* rhombohedral lanthanum aluminate (10-14) on tetragonal AlInAs2(112) [zincblende (110)]: ML-r2SCAN+rVV10 with HSE06 band edges E_v(LaAlO3) - E_v(AlInAs2) -3.7 eV
* ordered In0.75Al0.25Sb (P-43m, No. 215), gadolinium dopant on an indium site (GdIn), in the growth that favours it most: ML-r2SCAN+rVV10 with HSE06 band edges (remark: further charges may be stable) ΔH_f (E_F = E_VBM + E_g/2) 1.8 eV